Rough figures, taken from calculations and perturbed at random

Crystal & Symmetry & Case & Theory & Remark & Result \\
\hline
molybdenite (molybdenum disulfide) & No. 194 & C substitutional on S & approximate HSE06 & - & (-1/-2) level relative to the valence band maximum 1.64 eV \\
β-gallium oxide & No. 12 & interstitial N ($\mathrm{N_{i}}$) diffusion, charge state +3 & approximate HSE06 & - & [0 1 0] migration barrier 0.53 eV \\
wurtzite GaN & P63mc & Mn on Ga's site next to P on N's site & approximate HSE06 & - & (+2/+1) level relative to the valence band maximum 0.23 eV \\
silicon & - & Au-vacancy complex & approximate HSE06 & - & binding energy of the complex (neutral pair from neutral constituents, isolated defects minus complex) 2.99 eV \\
monoclinic ordered Hf$_{0.5}$Zr$_{0.5}$O$_{2}$ & No. 7 & pair made of a Mg substitutional on Hf and a C substitutional on O, alloy in an ordered configuration & approximate HSE06 & - & binding energy of the complex ($\mathrm{C_{O}}$ (q = +1) + $\mathrm{Mg_{Hf}}$ (q = -2) → ($\mathrm{C_{O}}$-$\mathrm{Mg_{Hf}}$) (q = -1), isolated defects minus complex) 1.13 eV \\
beta-silicon nitride & - & pair made of interstitial H and a Ti substitutional on Si & approximate HSE06 & - & binding energy of the complex (Fermi energy at mid-gap, isolated defects minus complex) 0.19 eV \\
rutile tin dioxide & No. 136 & pair made of a Sb substitutional on Sn and a Sb substitutional on Sn & approximate HSE06 & - & binding energy of the complex (Fermi energy at the valence band edge, isolated defects minus complex) -0.54 eV \\
h-boron nitride & - & pair made of a C substitutional on N and a B-on-N antisite defect & approximate HSE06 & - & binding energy of the complex ($\mathrm{B_{N}}$ (q = 0) + $\mathrm{C_{N}}$ (q = 0) → ($\mathrm{B_{N}}$-$\mathrm{C_{N}}$) (q = 0), isolated defects minus complex) 0.75 eV \\
4H-silicon carbide & No. 186 & interstitial vanadium diffusion, charge state 0, unpaired electrons: 1 & approximate HSE06 & The lowest form's or the saddle's largest moves, in the smaller cell and then in HSE06, add up to over 0.8 Å, so HSE06's value is less sure & (0 0 1) in-plane migration barrier 2.98 eV \\
bixbyite indium oxide & - & interstitial O & approximate HSE06 & - & (+2/+1) level relative to the valence band maximum 0.63 eV \\
gallium arsenide & - & pair made of a Ga-on-As antisite defect and an As-on-Ga antisite defect & approximate HSE06 & - & (0/-2) level relative to the valence band maximum 1.27 eV \\
bulk 2H-tungsten diselenide & No. 194 & interstitial La ($\mathrm{La_{i}}$) diffusion, charge state +3 & approximate r2SCAN & r2SCAN's barrier changed by -0.38 eV from the smaller supercell to the larger, so it may not be converged in the cell's size & (0 0 1) in-plane migration barrier 1.73 eV \\
gallium phosphide & - & phosphorus–gallium divacancy & approximate HSE06 & - & (+2/+1) level relative to the valence band maximum 0.14 eV \\
zinc oxide & - & pair made of a Na substitutional on Zn and a Cl substitutional on O & approximate HSE06 & a level of Na_Zn may be missing & binding energy of the complex (Fermi energy at the conduction band edge, isolated defects minus complex) 0.75 eV \\
monoclinic hafnium oxide & - & pair made of a N substitutional on O and a La substitutional on Hf & approximate HSE06 & La_Hf–N_O(+5) may not be converged; N_O(+5) may not be converged & binding energy of the complex ($\mathrm{La_{Hf}}$ (q = 0) + $\mathrm{N_{O}}$ (q = +5) → ($\mathrm{La_{Hf}}$-$\mathrm{N_{O}}$) (q = +5), isolated defects minus complex) 1.22 eV \\
ZnS & F-43m & P migration by the interstitial mechanism, zinc-blende, charge -1 & approximate r2SCAN & - & three-dimensional migration energy 0.48 eV \\